Approximate values from a learned model for possibly hypothetical materials:

At the ML-r2SCAN with HSE06's shift level, a-Al₂O₃–Y₂O₃–B₂O₃–GeO₂ (68.6 mol% Al₂O₃, 12.4 mol% Y₂O₃, 9.5 mol% B₂O₃, 9.5 mol% GeO₂) (remark: a learned potential made the glass; this method failed a lab check) shows an estimated band gap energy by the Tauc method of 5.6 eV.
At the ML-HSE06 + spin-orbit coupling level, In0.5Ga0.5Sb/AlAs0.5625Sb0.4375 on InP(001) (remark: this method failed a lab check) shows a valence band offset E_v(In₀.₅Ga₀.₅Sb) − E_v(AlAs₀.₅₆₂₅Sb₀.₄₃₇₅) of 1.1 eV.
At the ML-r2SCAN+rVV10 level, amorphous La58Nb42 oxide (remark: a learned potential made the glass) shows a density of 5.7 g/cc.
According to ML-DFT (r2SCAN), orthorhombic In₂Pd₃Hf in Cmmm has a compression modulus of 141 GPa.
At the ML-r2SCAN+U level, Li2MnSi2O6 in P-1 (remark: without LO-TO splitting) shows a highest optical phonon frequency at Γ of 1053 cm^-1.
At the ML-r2SCAN+rVV10 level, amorphous Si90Ge10 oxynitride with 90% N (remark: a learned potential made the glass) shows an elastic modulus (E) of 234 GPa.
According to ML-r2SCAN+rVV10, Ho5Pt3 in P21/c has a compression modulus of 87 GPa.
At the ML-r2SCAN+rVV10 with HSE06 band edges level, the MoSe₂ monolayer/TaS₂ interface (remark: this method failed a lab check) shows an n-type SBH of 1.8 eV.